Estimates for ideal, clean interfaces

formula, functional, remark, W_sep [J/m2]
film of cubic PdCu3(100) on fluorite CaF2(110), ML-estimated r2SCAN+rVV10, this method failed a lab check: work of separation, 0.6